Vacancy-mediated Sr self-diffusion in monoclinic Ti<sub>2</sub>SrO<sub>5</sub> (space group C2/m, monoclinic) (ion charge: 2, path: the easiest) was studied in ML-r2SCAN on a learned potential's paths, where its activation energy for migration equals 2.50 eV.
HfRh on c-BN(001) was studied in ML-r2SCAN, where its specific interface energy γ<sub>i</sub> equals 2.68 J m⁻².
A dilute Ag solute in Au (space group Fm-3m) was studied in ML-r2SCAN, where its solution energy referenced to the solute's elemental chemical potential equals -0.20 eV.
α-Pb<sub>3</sub>O<sub>6</sub>S was studied in ML-r2SCAN+rVV10, where its average electron effective mass equals 1.00 m0.